* In2SnSe4 (No. 62): ML-r²SCAN+rVV10 formation energy -0.6 eV/atom
* (11-23)-oriented Sr6BiFe(BO3)6 surface (No. 148): ML-r²SCAN+U surface energy 0.9 J/m2
* a-Hf0.6Y0.4O1.8/GaAs interface: ML-r²SCAN with hybrid band edges (remark: a learned potential made the glass; this method failed a lab check) electron barrier 2.0 eV
* (10-11)-oriented calcium phosphide surface (No. 167): ML-DFT-r2SCAN adsorption energy of H by r2SCAN 0.1 eV
* K10Hf5Zn2Cd3O20 (P41212): ML-DFT-r2SCAN estimated band gap 2.9 eV
* Y2MnNi4Ge3 (No. 115): ML-DFT-r2SCAN estimated band gap 0.0 eV
* Sr3Ni on amorphous ZrO2 with 2 O/nm² between them: ML-DFT-r2SCAN (remark: a learned potential made the glass; this method failed a lab check) effective work function 3.5 eV
* Ag2Ba2UO2S4 (P-1), Ba and Ag on each other's sites, charge: 0: ML-DFT-r2SCAN energy to exchange two nearby atoms 2.1 eV
* Mg0.625Cd0.375Se/MgS heterostructure, pseudomorphic on GaAs(001): ML-HSE06 with spin–orbit coupling (remark: this method failed a lab check) hole barrier from the first layer into the second 1.3 eV
* ZrW2S8 (No. 198): ML-r²SCANh (remark: without LO-TO splitting) highest zone-center phonon frequency 542 cm-1
* BL SrSbS2F: ML-r²SCAN+rVV10 (remark: this method failed a lab check) work of separation 0.36 J/m²
* Ca12Te3Se4S2O3 (No. 25): ML-DFT-r2SCAN electronic permittivity by r2SCAN 5.1
* gallium(II) sulfide (No. 166), sulfur-site selenium (Se_S): ML-r²SCAN+rVV10 with HSE06 band edges (remark: further charges may be stable) transition level above valence band (0/-1) 2.4 eV
* PdSe (P4₂/mbc), Er on the Pd site: ML-r²SCAN with HSE06 band edges (remark: further charges may be stable; 4f levels left out) transition level above valence band (+1/0) 0.9 eV
* BaAgP(10-10)/Ge(110) interface: ML-r²SCAN+rVV10 with HSE06 band edges valence offset (film less substrate) -0.2 eV
* La3TeI7 (P1): ML-DFT-r2SCAN estimated band gap 2.6 eV
* amorphous Si0.46La0.36Sr0.18O1.64: ML-DFT-r2SCAN (remark: a learned potential made the glass) estimated gap with tail states 4.4 eV
* P63mc AlN(0001)A on I41/a BaMoO4(001): ML-r²SCAN+rVV10 with HSE06 band edges valence offset (film less substrate) 1.7 eV
* Sr3Ca3Cu4Au18 (No. 71): ML-DFT-r2SCAN plasma frequency 4.3 eV
* Cd0.8125Zn0.1875Se/In0.625Al0.1875Ga0.1875As heterostructure, pseudomorphic on InP(001): ML-HSE06 with spin–orbit coupling (remark: this method failed a lab check) hole barrier from the first layer into the second -0.7 eV
* CePaAsN2 (No. 107), nitrogen-site carbon (C_N): ML-DFT-HSE06 (remark: further charges may be stable) transition level above valence band (0/-1) 0.1 eV
* platinum (No. 225), dilute Mn impurity: ML-DFT-r2SCAN heat of solution from its element -2.2 eV
* P3221 SiO2(01-11) on Cmcm InVO4(010): ML-r²SCAN+rVV10 (remark: this method failed a lab check) work of separation 1.9 J/m²
* Be3ZnO4 (No. 221): ML-DFT-r2SCAN electronic permittivity by r2SCAN 3.6